Output of a DFT surrogate

When orthorhombic Co₄NbIr (space group #65) is calculated with ML-r²SCAN, the R at λ = 633 nm is 59.8 %.
When Y3Pt2Rh2 (space group P2/m) is calculated with ML-r²SCAN, the ħω_p (max) is 4.00 eV.